| Compound | Symmetry | Case | Functional | Lattice thermal diffusivity [mm²/s] |
|---|---|---|---|---|
| Cl$_2$H$_{12}$Hg$_7$ | P$\bar{6}$ | at 300 K | ML-DFT (r2SCAN) | 0.49 |
| PdMo3Se4S4 | P3m1 | at 300 K | ML-r2SCAN+rVV10 | 20.3 |
| CeS$_4$Si | I4$_1$/amd | at 300 K | ML-DFT (r2SCAN) | 2.88 |
| Y2Se2O | Cmcm | at 300 K | ML-DFT (r2SCAN) | 1.68 |